Estimated by a model fitted to DFT

film of PtSn(10-11) [P6_3/mmc] on Cs2P3(001) [Fmmm] | ML-predicted r2SCAN+rVV10 (remark: this method failed a lab check: work of separation) | work per unit area to separate the interface into two free surfaces 0.53 J/m2
film of TaN(100) [Fm-3m] on ScAl3(111) [Pm-3m] | ML-predicted r2SCAN+rVV10 | work per unit area to separate the interface into two free surfaces 2.1 J/m2
film of MgPSe3(0001) [R-3] on AlInN2(110) [Pmc2_1] [wurtzite (10-10)] | ML-predicted r2SCAN+rVV10 | work per unit area to separate the interface into two free surfaces 0.51 J/m2
P63/mmc WS2(0001) on P63/mmc Al5C3N(0001) | ML-predicted r2SCAN+rVV10 | work per unit area to separate the interface into two free surfaces 0.65 J/m2
Fm-3m ZrB12(100) on Pm-3m HoMg(110) | ML-predicted r2SCAN+rVV10 | work per unit area to separate the interface into two free surfaces 3.58 J/m2
film of SiO2(110) [I-42d] on RuAl2(111) [Fddd] | ML-predicted r2SCAN+rVV10 | work per unit area to separate the interface into two free surfaces 1.9 J/m2
film of LuNiSb(110) [F-43m] on CaSe(100) [Fm-3m] | ML-predicted r2SCAN+rVV10 | work per unit area to separate the interface into two free surfaces 0.75 J/m2
film of NbP(101) [I4_1md] on AlInAs2(100) [P-4m2] [zincblende (110)] | ML-predicted r2SCAN+rVV10 (remark: this method failed a lab check: work of separation) | work per unit area to separate the interface into two free surfaces 2.05 J/m2
film of Ag(100) [Fm-3m] on HfPdSn(110) [F-43m] | ML-predicted r2SCAN+rVV10 (remark: this method failed a lab check: work of separation) | work per unit area to separate the interface into two free surfaces 2.35 J/m2
film of PdCoO2(01-15) [R-3m] on CdS(11-20) [P6_3mc] | ML-predicted r2SCAN+rVV10 (remark: this method failed a lab check: work of separation) | work per unit area to separate the interface into two free surfaces 1.34 J/m2
film of Ti2O(10-10) [P-3m1] on MoTe2(0001) [P6_3/mmc] | ML-predicted r2SCAN+rVV10 (remark: this method failed a lab check: work of separation) | work per unit area to separate the interface into two free surfaces 1.8 J/m2
film of Li2S(110) [Fm-3m] on SrTiO3(100) [Pm-3m] | ML-predicted r2SCAN+rVV10 | work per unit area to separate the interface into two free surfaces 1.17 J/m2
film of CuAl(10-1) [C2/m] on Y2C(10-14) [R-3m] | ML-predicted r2SCAN+rVV10 | work per unit area to separate the interface into two free surfaces 2.5 J/m2
Fd-3m Bi2Ir2O7(100) on Fm-3m Ir(111) | ML-predicted r2SCAN+rVV10 | work per unit area to separate the interface into two free surfaces 1.82 J/m2
film of TaN(100) [Fm-3m] on NbSe3(10-1) [P2_1/m] | ML-predicted r2SCAN+rVV10 | work per unit area to separate the interface into two free surfaces 1.14 J/m2
Cu3Au(111) bonded to Na2O(111) | ML-predicted r2SCAN+rVV10 (remark: this method failed a lab check: a work of adhesion's change between two substrates) | reversible work per unit area to separate the interface into two free surfaces 0.61 J/m2
film of PrMg(100) [Pm-3m] on Ti4O5(101) [I4/m] | ML-predicted r2SCAN+rVV10 | work per unit area to separate the interface into two free surfaces 2.9 J/m2
film of YbPd(111) [Pm-3m] on Pt3Ge(101) [I4/mcm] | ML-predicted r2SCAN+rVV10 | work per unit area to separate the interface into two free surfaces 3.16 J/m2
Li(110) bonded to AlN(10−10) | ML-predicted r2SCAN+rVV10 (remark: this method failed its lab check) | reversible work per unit area to separate the interface into two free surfaces 1.65 J/m2
TiAl(101) bonded to Nb2O5(110) | ML-predicted r2SCAN+rVV10 (remark: this method failed a lab check: a work of adhesion's change between two substrates) | reversible work per unit area to separate the interface into two free surfaces 2.18 J/m2
film of TiGa3(001) [I4/mmm] on GdScO3(100) [Pnma] | ML-predicted r2SCAN+rVV10 (remark: this method failed a lab check: work of separation) | work per unit area to separate the interface into two free surfaces 1.58 J/m2
film of Nb3Si2(100) [P4/mbm] on Y2GeO5(10-1) [C2/c] | ML-predicted r2SCAN+rVV10 (remark: this method failed a lab check: work of separation) | work per unit area to separate the interface into two free surfaces 1.96 J/m2
film of LiBr(110) [Fm-3m] on Y2O3(110) [Ia-3] | ML-predicted r2SCAN+rVV10 | work per unit area to separate the interface into two free surfaces 1.14 J/m2
film of YB2(10-11) [P6/mmm] on ZnTe(110) [F-43m] | ML-predicted r2SCAN+rVV10 (remark: this method failed a lab check: work of separation) | work per unit area to separate the interface into two free surfaces 1.29 J/m2